Mg4Sb2O9 (space group P-3c1), (10-10) face | ML-r²SCAN+rVV10 | IP 6.3 eV
NiZnLa2S5 (space group P2_1) | ML-HSE | predicted VBM–CBM gap 1.8 eV